README: all listed values are machine-learned estimates of what the stated method would give and should not be cited as calculations or measurements. Some random noise has been added.

Note that the ML-r2SCAN relaxed film-substrate work of separation for the Au(001)/rock salt-type NaF(001) stack with 12.4 atoms of oxygen per square nanometre between the layers (remark: not checked against measurements) is 0.1 J m⁻².
ML-HSE06 predicts the complex binding energy (neutral defects, isolated defects minus complex) for Sn replacing In complexed with an interstitial Pt atom (Sn_In–Pt_i) in ZB InP to be 0.15 eV.
The ML-r2SCAN+rVV10 prediction for the relaxed film-substrate work of separation of an interface holding a sheet density of 1.1e15 boron atoms per cm² between Pd(111) and wurtzite-type BeO(101̄0) (remark: this method failed a lab check: a work of adhesion's change between two substrates) is about 0.5 J m⁻².
Going by ML-HSE06, the complex binding energy (energy released on pairing) for neutral pair from neutral constituents for C at a substitutional site complexed with Co at a substitutional site in Ge should be 0.67 eV.
For γ-LiAlO2-type LiAlO₂(100) coated with NiAl(110), with 1.0e15 atoms/cm² of fluorine at the boundary (remark: this method failed a lab check: a work of adhesion's change between two substrates), the film-substrate work of separation (including relaxation, with the impurity remaining on the surface where it is more stable) expected from ML-r2SCAN+rVV10 is about 0.8 J m⁻².
The Eb for neutral pair from neutral constituents (energy released on pairing) for a Br–O defect pair (Br(N)–O(N)) in β-Si₃N₄, according to ML-HSE06, is 1.76 eV.
For the association energy (neutral defects, isolated defects minus complex) for a vacancy of W next to Re on W's site in 2H-WSe2 (P63/mmc), the ML-HSE06 value is 0.09 eV.
